Estimated by a model fitted to DFT

crystal & space group & system & theory & result \\
\hline
hexagonal La2O3 & P-3m1 & nearest-neighbor pair of substitutional Na on the La sublattice and Al substituting for La & ML-estimated HSE06 & binding energy for all-neutral constituents 0.58 eV \\
sinoite (Si2N2O) & - & Li on Si's site next to Ti on Si's site & surrogate HSE06 & binding energy (positive if they attract) (Li_Si(-3) + Ti_Si(-1) → Li_Si–Ti_Si(-4)) -1.61 eV \\
cuprite Cu2O & - & complex of the K_Cu substitutional defect and a single I atom replacing O at nearest-neighbour separation & ML-HSE06 & pair binding energy at total charge -1 0.22 eV \\
bulk 2H-MoS2 & - & one Br atom in place of a host S atom directly beside the Fe_Mo substitutional defect & ML-estimated HSE06 & binding energy for Br_S(+1) + Fe_Mo(0) → Br_S–Fe_Mo(+1) 0.01 eV \\